Machine-learning estimates, not calculations

estimated r²SCAN+rVV10 run on PdCoO2(01-12) (R-3m)/Pt2Ge3(100) (Pnma) stack finished: work per unit area to separate the interface into two free surfaces = 2.11 J/m^2
estimated r²SCAN+rVV10 run on Ba2Bi2O5(100) (P2_1/c)/AgCl(100) (Fm-3m) stack finished: work per unit area to separate the interface into two free surfaces = 0.58 J/m^2
estimated r²SCAN+rVV10 run on CaCl2(010) (Pnnm)/ThSe2(100) (Pnma) stack finished: work per unit area to separate the interface into two free surfaces = 0.61 J/m^2
estimated r²SCAN+rVV10 run on Y3Ge4(001) (Cmcm)/BiFeO3(11-20) (R3c) stack (remark: this method failed a lab check: work of separation) finished: work per unit area to separate the interface into two free surfaces = 2.48 J/m^2
estimated r²SCAN+rVV10 run on ZnO(11−20)/CuAu(101) interface (remark: this method failed a lab check: a work of adhesion's change between two substrates) finished: reversible work per unit area to separate the interface into two free surfaces = 1.17 J/m^2
estimated r²SCAN+rVV10 run on CuCl(100) (F-43m)/NaCl(100) (Fm-3m) stack finished: work per unit area to separate the interface into two free surfaces = 0.4 J/m^2
estimated r²SCAN+rVV10 run on I4/mcm Mo5Si3(110) on P63/mmc TiSe(10-10) finished: work per unit area to separate the interface into two free surfaces = 2.58 J/m^2
estimated r²SCAN+rVV10 run on Fm-3m Cu(100) on Pm-3m Ti3AlC(100) finished: work per unit area to separate the interface into two free surfaces = 3.03 J/m^2
estimated r²SCAN+rVV10 run on ZrH2(101) (I4/mmm)/Pb(111) (Fm-3m) stack finished: work per unit area to separate the interface into two free surfaces = 1.41 J/m^2
estimated r²SCAN+rVV10 run on Cs(111) (Im-3m)/LaGa2(0001) (P6/mmm) stack finished: work per unit area to separate the interface into two free surfaces = 1.03 J/m^2
estimated r²SCAN+rVV10 run on PrHg(110) (Pm-3m)/BaSnF6(11-20) (R-3) stack (remark: this method failed a lab check: work of separation) finished: work per unit area to separate the interface into two free surfaces = 1.54 J/m^2
estimated r²SCAN+rVV10 run on P63mc MoN(11-20) on Pm-3m VTc(111) finished: work per unit area to separate the interface into two free surfaces = 4.54 J/m^2
estimated r²SCAN+rVV10 run on P63/mmc Ta2GaC(0001) on I-42d ZnGeP2(101) (remark: this method failed a lab check: work of separation) finished: work per unit area to separate the interface into two free surfaces = 3.2 J/m^2
estimated r²SCAN+rVV10 run on LaGa2(10-11) (P6/mmm)/NiSi(001) (Pnma) stack finished: work per unit area to separate the interface into two free surfaces = 2.31 J/m^2
estimated r²SCAN+rVV10 run on Cu3TaTe4(100) (P-43m)/MgO(100) (Fm-3m) stack finished: work per unit area to separate the interface into two free surfaces = 0.61 J/m^2
estimated r²SCAN+rVV10 run on ScRh3(100) (Pm-3m)/TaMoN(001) (P4/nmm) stack finished: work per unit area to separate the interface into two free surfaces = 3.11 J/m^2